Estimated by a model fitted to DFT

| formula | space group | system | theory | result |
|---|---|---|---|---|
| α-quartz SiO2 | P3221 | As on Si's site next to B on Si's site | surrogate HSE06 hybrid DFT | complex binding energy (As_Si^• + B_Si′ → (As_Si–B_Si)^×, positive if bound) 1.44 eV |
| α-quartz germanium dioxide | P3_121 | Sc_Ge-Zn_Ge complex | estimated HSE06 hybrid DFT | complex binding energy (Sc_Ge′ + Zn_Ge′′ → (Sc_Ge–Zn_Ge)′′′, positive if bound) -1.47 eV |
| zinc blende Si0.5Ge0.5 | - | Cu_i-K_i complex, ordered alloy phase | estimated HSE06 hybrid DFT | complex binding energy (Cu_i′ + K_i^• → (Cu_i–K_i)^×, positive if bound) 0.66 eV |
| beta-silicon nitride | P6_3/m | Hf_Si-P_Si complex | estimated HSE06 hybrid DFT | complex binding energy (Hf_Si′ + P_Si′ → (Hf_Si–P_Si)′′, positive if bound) 0.91 eV |